Formula, Space group, Theory, Remark, Result
GaTeSe glass (atomic ratio Ga:Te:Se = 16:35:49), -, ML-r2SCAN+rVV10, a learned potential made the glass, gravimetric density 5.0 g cm⁻³
NaNbO3/KTaO3 interface (substrate: LaAlO3(001)), -, an ML model of a dielectric-dependent hybrid + spin-orbit coupling, this method failed a lab check, valence band offset of the first layer with respect to the second layer 0.1 eV
Sr24La6Zn3Os3O41, P3m1, ML-HSE06, -, predicted bandgap 1.5 eV
orthorhombic Zr6O11, No. 25, ML-r2SCAN, -, hole mass 1.3 m_e